Sr3Pt2P3 (C2/m) by ML-r²SCAN -> real part of the dielectric constant at a wavelength of 633 nm 5.7
CaAlPt (Cmcm) by ML-r²SCAN -> hyperbolic bandwidth 0.001 eV